Estimates from a network trained on simulations for materials that may not exist:

crystal; space group; system; functional; remark; result
Bi2Te3; Fddd; Pb on Bi's site, in the growth that favours it most; ML-r2SCAN with HSE06 band edges; further charges may be stable; formation energy with Fermi level in mid gap 0.20 eV
La₃AlV; Pm3̄m, cubic; (221) surface plane; ML-r2SCAN; -; surface energy 0.86 J/m²